Neural-network predictions for materials that may not exist:

| Compound | Symmetry | System | Functional | Result |
|---|---|---|---|---|
| Sc₄Ir₂CuAg | R-3m, #166 | - | ML-r2SCAN | ratio of absorption cross-section to particle volume for a small sphere suspended in water at wavelengths of 700 to 1350 nm 8.13 μm²/μm³ |
| ZrNiGe | Pnma, #62 | - | ML-r2SCAN | vibrational free energy F_vib at T = 600 K -133 meV atom⁻¹ |
| ThMnIr | Imma, #74 | - | ML-r2SCAN | elastic constant C66 38.4 GPa |
| SrLa₅Co₂N₆ | P4mm, #99 | - | ML-r2SCAN | E(lowest non-FM order) − E(FM) -3 meV per magnetic atom |
| Hf₂W₂Al | Cmmm, #65 | - | ML-r2SCAN | v_F,rms 4.43 ×10⁵ m/s |
| Pd5Ge3 | C2/m | - | ML-r2SCAN | D(E_F) 0.323 per eV per atom |
| ThZn₁₀Te₂S₁₀ | P2₁/m, #11 | - | ML-r²SCAN+rVV10 and r²SCAN | Fröhlich α (electrons) 1.00 |
| La₂Th₈O₁₉ | P-4m2, #115 | - | ML-r2SCAN | largest squared thickness coupling factor 0.25 % |
| InAl5 | Pmma | - | ML-r2SCAN | D(E_F) 0.393 per eV per atom |
| K₃NdV₂O₈ | P2₁, #4 | - | ML-r²SCAN+SOC | valence-band spin splitting Δ_v 0.04 meV |
| V₄Ni₃Rh | R-3m, #166 | - | ML-r2SCAN | ratio of absorption cross-section to particle volume for a small sphere suspended in water at wavelengths of 400 to 700 nm 9.8 μm²/μm³ |
| Sr25Te2Se20S3 | Aea2 | at 300 K | ML-r²SCAN+rVV10 | percent of lattice heat conduction due to interband phonon tunneling 6.8 |